Neural-network predictions for known or invented materials.

formula & space group & system & functional & remark & result \\
\hline
Sn2Se3S & P-1 & (10-1) surface, from the bulk band edges & ML-r2SCAN+rVV10 & - & ionization potential 6.35 eV \\
ScAl3N4 & Amm2 & - & ML-r2SCAN meta-GGA & - & static dielectric constant 9.6 \\
hexagonal BaLuCo$_8$As$_4$O$_{21}$ & #187 & - & ML-r2SCAN+U & - & estimated band gap 2.21 eV \\
triclinic Ca$_4$Be$_8$CrN$_{10}$ & #1 & Cr$_{\mathrm{Ca}}$ defect & ML-r2SCAN with HSE06 band edges & further charges may be stable & transition level above valence band (+1/0) 1.36 eV \\
rhombohedral Co$_2$O$_2$(SO$_4$) & #160 & - & ML-r2SCAN+U & - & bulk modulus 108 GPa \\
NbB(111) covered by Ir(111) & - & - & ML-r2SCAN+rVV10 & this method failed a lab check & work of separation 5.18 J/m² \\
Ba3Ga3SbSi2O14 & P321 & Ga and Si on each other's sites, charge: 0 & ML-r2SCAN meta-GGA & - & energy to exchange two nearby atoms 1.00 eV \\
orthorhombic SrGa$_2$Ge$_2$ & #63 & - & ML-r2SCAN meta-GGA & - & plasma frequency 2.58 eV \\
RbWH2Br8 & P-1 & - & ML-HSE06 hybrid DFT & - & estimated band gap 1.10 eV \\
tungsten titanium oxide glass (W$_{0.86}$Ti$_{0.14}$O$_{2.86}$) & - & - & ML-r2SCAN+rVV10 & a learned potential made the glass & formation energy -2.33 eV/atom \\
Ca3FeN3 & P63/m & (10-11) surface & ML-r2SCAN meta-GGA & - & work function 2.42 eV \\
tetragonal CaLa$_{14}$Mn & #123 & - & ML-r2SCAN meta-GGA & - & formation energy 0.05 eV/atom \\